| crystal | functional | γ_int [J/m²] |
|---|---|---|
| Y2C on Cd2SeTe(110) | ML-r2SCAN meta-GGA | -1.69 |
| zinc oxide (0001)/Ti2Ga3 interface | ML-r2SCAN meta-GGA | -1.92 |
| TiB on diamond(111) | ML-r2SCAN meta-GGA | 2.98 |
| gallium nitride (10-10)/zirconium diboride interface | ML-r2SCAN meta-GGA | 1.70 |